Estimated by a model fitted to DFT

When a hexagonal Zr(10-10)/cementite-type Cr3C(010) junction is calculated with ML-estimated r²SCAN+rVV10, the work of interfacial separation is 4.7 J/m2.
When a cubic CeO2(110)/fluorite ThO2(110) junction is calculated with ML-estimated r²SCAN+rVV10, the work of interfacial separation is 2.7 J/m2.
We ran ML-estimated r²SCAN+rVV10 on a fluorite-type NiSi2(110)/rhombohedral AgScO2(01-12) junction (remark: this method failed a lab check: work of separation) and found that its work of interfacial separation is 1.2 J/m2.
We ran ML-estimated r²SCAN+rVV10 on an α-W(100)/tetragonal MnGa(001) junction and found that its work of interfacial separation is 4.9 J/m2.
We ran ML-estimated r²SCAN+rVV10 on a trigonal SiO2(10-10)/orthorhombic SrSnO3(010) junction and found that its work of interfacial separation is 2.5 J/m2.
We ran ML-estimated r²SCAN+rVV10 on a tetragonal TaP(001)/rock-salt MgO(100) junction (remark: this method failed a lab check: work of separation) and found that its work of interfacial separation is 1.2 J/m2.
We ran ML-estimated r²SCAN+rVV10 on a fluorite-type DyH2(110)/C15 YRh2(100) junction and found that its work of interfacial separation is 2.6 J/m2.
When P63/mmc Hf2S(10-10) on F-43m ZnSe(110) is calculated with ML-estimated r²SCAN+rVV10 (remark: this method failed a lab check: work of separation), the work of interfacial separation is 1 J/m2.
When a fluorite-type NiSi2(110)/orthorhombic La3TaO7(001) junction is calculated with ML-estimated r²SCAN+rVV10 (remark: this method failed a lab check: work of separation), the work of interfacial separation is 1.3 J/m2.
We ran ML-estimated r²SCAN+rVV10 on a hexagonal Mg(10-11)/cubic NdSe(100) junction and found that its work of interfacial separation is 0.9 J/m2.
When a Ruddlesden-Popper Ca3Ti2O7(100)/tetragonal Ga2AsP(112) [zincblende (110)] junction is calculated with ML-estimated r²SCAN+rVV10, the work of interfacial separation is 0.5 J/m2.
When Fm-3m ScB12(110) on Fddd Sc2S3(001) is calculated with ML-estimated r²SCAN+rVV10 (remark: this method failed a lab check: work of separation), the work of interfacial separation is 1.8 J/m2.
We ran ML-estimated r²SCAN+rVV10 on a cubic Laves phase HfMo2(100)/orthorhombic IrSi(011) junction and found that its work of interfacial separation is 4.6 J/m2.
When a rhombohedral Ni3C(10-14)/hexagonal InGaO3(10-12) junction is calculated with ML-estimated r²SCAN+rVV10 (remark: this method failed a lab check: work of separation), the work of interfacial separation is 2 J/m2.
When Fm-3m SrO(100) on P-3c1 Mg4Nb2O9(0001) is calculated with ML-estimated r²SCAN+rVV10, the work of interfacial separation is 1.3 J/m2.
We ran ML-estimated r²SCAN+rVV10 on an orthorhombic Ag3Sn(100)/bcc Na(110) junction and found that its work of interfacial separation is 1.1 J/m2.
When a hexagonal TaB2(10-12)/cubic GaSb(110) junction is calculated with ML-estimated r²SCAN+rVV10 (remark: this method failed a lab check: work of separation), the work of interfacial separation is 1.8 J/m2.
We ran ML-estimated r²SCAN+rVV10 on an orthorhombic Ir2Si(001)/cubic ThN(100) junction and found that its work of interfacial separation is 3.1 J/m2.
When Fm-3m Ag(110) on I41/amd TaBO4(110) is calculated with ML-estimated r²SCAN+rVV10 (remark: this method failed a lab check: work of separation), the work of interfacial separation is 0.6 J/m2.
We ran ML-estimated r²SCAN+rVV10 on a tetragonal InGaAs2(001) [zincblende (100)]/cubic MgAl2O4(100) junction and found that its work of interfacial separation is 1.3 J/m2.
We ran ML-estimated r²SCAN+rVV10 on a cubic CoGa(110)/cubic Rb2SnCl6(110) junction (remark: this method failed a lab check: work of separation) and found that its work of interfacial separation is 0.4 J/m2.
When Y(0001) on HfSi(210) (FeB structure) is calculated with ML-estimated r²SCAN+rVV10 (remark: this method has passed no lab check, and failed one on pairs that react), the work of separation (WoS) is 2.6 J/m2.
When Al(111)/MgGa2O4(001) is calculated with ML-estimated r²SCAN+rVV10 (remark: this method failed a lab check: a work of adhesion's change between two substrates), the work of separation (WoS) is 0.7 J/m2.
We ran ML-estimated r²SCAN+rVV10 on P63/mmc C(0001) on P63/mmc Hf(10-11) and found that its work of interfacial separation is 1.3 J/m2.
When a fluorite-type PtIn2(110)/cubic HoTl(110) junction is calculated with ML-estimated r²SCAN+rVV10, the work of interfacial separation is 2.1 J/m2.
We ran ML-estimated r²SCAN+rVV10 on F-43m LiZnP(110) on P-4m2 AlInAs2(100) [zincblende (110)] and found that its work of interfacial separation is 1.6 J/m2.
We ran ML-estimated r²SCAN+rVV10 on an orthorhombic Cu2SnTe3(010)/pyrite-type PdAs2(110) junction and found that its work of interfacial separation is 1.1 J/m2.
We ran ML-estimated r²SCAN+rVV10 on Li(110)/Al2SiO5(001) (remark: this method failed a lab check: a work of adhesion's change between two substrates) and found that its work of separation (WoS) is 1.6 J/m2.
We ran ML-estimated r²SCAN+rVV10 on a tetragonal Pb2ZrTiO6(100) [perovskite (110)]/cubic NaBr(110) junction and found that its work of interfacial separation is 0.8 J/m2.
We ran ML-estimated r²SCAN+rVV10 on an orthorhombic Ta5B6(010)/orthorhombic Li2PdO2(011) junction (remark: this method failed a lab check: work of separation) and found that its work of interfacial separation is 1.2 J/m2.
We ran ML-estimated r²SCAN+rVV10 on a cubic ZrIr3(111)/orthorhombic FeSe2(001) junction (remark: this method failed a lab check: work of separation) and found that its work of interfacial separation is 2.9 J/m2.
We ran ML-estimated r²SCAN+rVV10 on P6/mmm YB2(10-11) on Pm-3m HoTl(100) and found that its work of interfacial separation is 2.6 J/m2.